# Learned estimates of DFT results for real and hypothetical materials

According to ML-r2SCAN meta-GGA, Ag2BaO12V4 (P4/nbm) (evaluated at temperature T = 300 K) has a heat-capacity-weighted anharmonic phonon linewidth as a percentage of frequency of 4.31.
At the ML-r2SCAN meta-GGA level, Dy6Mn2N6O6Pb (P21) (evaluated at temperature T = 300 K) shows a heat-capacity-weighted anharmonic phonon linewidth as a percentage of frequency of 2.07.
At the ML-r2SCAN+rVV10 level, Cr2MgSe4 (Fd-3m) (evaluated at temperature T = 300 K) shows a heat-capacity-weighted anharmonic phonon linewidth as a percentage of frequency of 0.48.
According to ML-r2SCAN meta-GGA, MgSiN2 (magnesium silicon nitride) (I-42d) (evaluated at temperature T = 300 K) has a heat-capacity-weighted anharmonic phonon linewidth as a percentage of frequency of 0.40.
According to ML-r2SCAN meta-GGA, MgAu2F8 (P21/c) (at 300 K) has a heat-capacity-weighted anharmonic phonon linewidth as a percentage of frequency of 3.49.
According to ML-r2SCAN+U, CrCs2F6Rb (Fm-3m) (evaluated at temperature T = 300 K) has a heat-capacity-weighted anharmonic phonon linewidth as a percentage of frequency of 6.76.
At the ML-r2SCAN meta-GGA level, Gd2SiO5 (Pnma) (at 300 K) shows a heat-capacity-weighted anharmonic phonon linewidth as a percentage of frequency of 1.96.
At the ML-r2SCAN+rVV10 level, Cd2Cl7Cs3 (I4/mmm) (evaluated at temperature T = 300 K) shows a heat-capacity-weighted anharmonic phonon linewidth as a percentage of frequency of 7.36.
According to ML-r2SCAN meta-GGA, NaNdO4Ti (P-1) (evaluated at temperature T = 300 K) has a heat-capacity-weighted anharmonic phonon linewidth as a percentage of frequency of 3.97.
According to ML-r2SCAN+rVV10, In2S2Te2Zn (P1) (evaluated at temperature T = 300 K) has a heat-capacity-weighted anharmonic phonon linewidth as a percentage of frequency of 1.28.
At the ML-r2SCAN meta-GGA level, Zn3GaAlS6 (R3) (at 300 K) shows a heat-capacity-weighted anharmonic phonon linewidth as a percentage of frequency of 1.28.
At the ML-r2SCAN+rVV10 level, YInTeSe (R3m) (at 300 K) shows a heat-capacity-weighted anharmonic phonon linewidth as a percentage of frequency of 4.66.
At the ML-r2SCAN meta-GGA level, Al2Be3O12Si3 (P1) (evaluated at temperature T = 300 K) shows a heat-capacity-weighted anharmonic phonon linewidth as a percentage of frequency of 0.72.
According to ML-r2SCAN meta-GGA, AlNaS4Zn2 (I-42m) (evaluated at temperature T = 300 K) has a heat-capacity-weighted anharmonic phonon linewidth as a percentage of frequency of 1.78.
At the ML-r2SCAN meta-GGA level, CuTiCl6 (P-1) (at 300 K) shows a heat-capacity-weighted anharmonic phonon linewidth as a percentage of frequency of 5.30.
At the ML-r2SCAN meta-GGA level, AlK4La3O14Sb4 (C2) (evaluated at temperature T = 300 K) shows a heat-capacity-weighted anharmonic phonon linewidth as a percentage of frequency of 4.91.
At the ML-r2SCAN+rVV10 level, Br6OSr4 (P63mc) (evaluated at temperature T = 300 K) shows a heat-capacity-weighted anharmonic phonon linewidth as a percentage of frequency of 3.19.
At the ML-r2SCAN+U level, Ca2CuFeO6Pb2 (Pnc2) (evaluated at temperature T = 300 K) shows a heat-capacity-weighted anharmonic phonon linewidth as a percentage of frequency of 4.75.
According to ML-r2SCAN meta-GGA, BaScSiH (P3m1) (at 300 K) has a heat-capacity-weighted anharmonic phonon linewidth as a percentage of frequency of 1.38.
At the ML-r2SCAN meta-GGA level, KLaGeS4 (P21) (at 300 K) shows a heat-capacity-weighted anharmonic phonon linewidth as a percentage of frequency of 3.92.
At the ML-r2SCAN meta-GGA level, NaP2 (Pna21) (evaluated at temperature T = 300 K) shows a heat-capacity-weighted anharmonic phonon linewidth as a percentage of frequency of 4.51.
At the ML-r2SCAN+U level, AsLi9Ni2O17Pt3 (P-1) (evaluated at temperature T = 300 K) shows a heat-capacity-weighted anharmonic phonon linewidth as a percentage of frequency of 3.17.
According to ML-r2SCAN meta-GGA, AgAl3Sb2Se2 (P-4m2) (evaluated at temperature T = 300 K) has a heat-capacity-weighted anharmonic phonon linewidth as a percentage of frequency of 2.57.
At the ML-r2SCAN+U level, ordered InZn0.5Mg0.5O3 (P3) (evaluated at temperature T = 300 K) shows a heat-capacity-weighted anharmonic phonon linewidth as a percentage of frequency of 3.26.